Predictions of a model fitted to DFT for materials that may not exist

With ML-DFT (r2SCAN), we obtain for the (20-21) surface of AuNi3YB (P6/mmm) a WF of 4.06 eV.
With ML-r2SCAN+rVV10, we obtain for P63/mmc WS2(0001) deposited on Ia-3 Sc2O3(100) (remark: this method failed a lab check) a work of separation per unit area of 0.49 J m⁻².
With ML-r2SCAN+rVV10, we obtain for non-crystalline 70MgO–30SiO2 (mol%) (remark: a learned potential made the glass) a volumetric mass density of 2.89 g/cm³.
With ML-r2SCAN+rVV10 with HSE06 band edges, we obtain for monolayer SnO on TiTe2 (remark: this method failed a lab check) an electron Schottky barrier of 2.67 eV.
With ML-DFT (r2SCAN), we obtain for the Pb3Os–a-ZrO2 interface, with 2 O/nm² at the interface (remark: a learned potential made the glass; this method failed a lab check) an effective work function of the metal on the dielectric of 4.35 eV.
With ML-r2SCAN+rVV10, we obtain for F-43m SiC(110) deposited on Pnma CsPbBr3(010) (remark: this method failed a lab check) a work of separation per unit area of 1.08 J m⁻².
With ML-r2SCAN+rVV10, we obtain for NaLiCaP6 (P2) a mh of 1.08 mₑ.
Calculations on non-crystalline Sb13Te78In9 with ML-r2SCAN with HSE06's shift (remark: a learned potential made the glass; this method failed a lab check) yield an estimated optical band gap Eg from the Tauc plot of 0.56 eV.
With ML-hybrid DFT (HSE06), we obtain for AgWO3 (R-3) a high-frequency dielectric constant of 6.04.
With ML-DFT (r2SCAN), we obtain for the (001) surface of Ni2CaSi (Pmmn) a WF of 2.21 eV.
With ML-DFT (r2SCAN), we obtain for the largely disordered HfNi–a-HfSiO4 interface (remark: a learned potential made the glass) an unrelaxed work of separation of 3.23 J m⁻².
With ML-r2SCAN+D3, we obtain for non-crystalline As32Sb26Si7Te35 (remark: a learned potential made the glass) a ΔEf of 0.06 eV per atom.
With ML-r2SCAN+rVV10 with HSE06 band edges, we obtain for the Pm-3m SrTiO3(100)/Fm-3m NaCl(100) heterojunction a band offset VBM(film) − VBM(substrate) of 0.35 eV.
Calculations on AuBiP2S6 (R3) with ML-DFT (r2SCAN) yield an optical dielectric constant calculated with r2SCAN of 7.57.
With ML-DFT (PBEsol), we obtain for the (010) surface of Pu2Dy4Si3Sb3 (Cmcm) a surface energy per unit area of 0.78 J m⁻².
Calculations on Mg2BeW3N6 (I213) (at 300 K) with ML-DFT (r2SCAN) yield a lattice contribution to thermal conductivity in the isotopically pure limit of 30.9 W m⁻¹ K⁻¹.
Calculations on R-3c InF3(0001) on R3m Sb2TeSe2(0001) with ML-r2SCAN+rVV10 with HSE06 band edges yield a band offset VBM(film) − VBM(substrate) of -5.12 eV.
With ML-r2SCAN+rVV10 with HSE06 band edges, we obtain for P63/mmc V2AlC(0001) on F-43m CdS(110) (remark: this method failed a lab check) an electron Schottky barrier of -0.13 eV.
Calculations on C6H15IN3NaO3 (P31c) with ML-r2SCAN and r2SCAN+rVV10 yield a static dielectric constant κ of 4.15.
With ML-hybrid DFT (HSE06), we obtain for Rh on Mg's site in MgS (F-43m) (remark: further charges may be stable) an ε(+1/0) − Ev of 1.34 eV.
Calculations on a neutral S monovacancy in TiSc2BaS6 (C2/m) (S-rich) with ML-r2SCAN+rVV10 yield a formation enthalpy of 3.16 eV.
With ML-r2SCAN with hybrid band edges, we obtain for the interface between a-Ga0.7Hf0.3O1.3 and InGaSb2 (remark: a learned potential made the glass; this method failed a lab check) an electron injection barrier of 1.46 eV.
Calculations on RbBaSr3MgSbSe4 (Cc) (temperature: 300) with ML-DFT (r2SCAN) yield an isotopically pure average lattice thermal conductivity at room temperature (r2SCAN, BTE) of 1.41 W m⁻¹ K⁻¹.
Calculations on the (100) surface of C5H6N2O2S (P-1) (from the bulk band edges) with ML-hybrid DFT (HSE06) yield an ionisation energy of 6.14 eV.